Zr3Y on amorphous SiO2; ML-r2SCAN (remark: a learned potential made the glass); unrelaxed work of separation 3.06 J/m²
hexagonal Hg2Tl6Sb [P-62m]; ML-r2SCAN (remark: without LO-TO splitting); highest zone-center phonon 121 cm-1
junction between ZnO and Al0.25Ga0.75N grown on GaN(10−10); ML-HSE06+SOC (remark: this method failed a lab check); electron barrier from the first layer into the second 0.60 eV
junction between β-Al0.75Ga1.25O3 and β-Al1.5Ga0.5O3 grown on β-Al1.25Ga0.75O3(−201); an ML model of a dielectric-dependent hybrid+SOC (remark: this method failed a lab check); electron barrier from the first layer into the second 0.68 eV
monoclinic GeNb2O7 [C2/c]; ML-r2SCAN+U+rVV10; predicted band gap 3.07 eV
orthorhombic lutetium oxyfluoride (LuOF) [Fddd]; ML-HSE06; electronic permittivity 3.04
amorphous Sb14As25Se56Te5; ML-r2SCAN+D3 (remark: a learned potential made the glass); formation energy -0.06 eV/atom
interface between W(110) and ZnTiO3(0001); ML-r2SCAN+rVV10 with HSE06 band edges; electron barrier 1.09 eV